compound & space group & system & method & enthalpy of solution from the pure element [eV] \\
\hline
Ir & I-43m & dilute Sn solute & ML-r²SCAN & 0.51 \\